# Properties predicted by machine learning for known or invented materials (not first-principles results)

When Gd2Ti3Al4Cd9W3 in Cmcm is calculated with ML-r2SCAN meta-GGA, the G-modulus is 49 GPa.